Estimated by a model fitted to DFT

Fe(100) [Im-3m]/SiGe(110) [F-43m]
functional: estimated r2SCAN+rVV10
remark: this method failed a lab check: work of separation
work of interfacial separation: 3.6 J/m²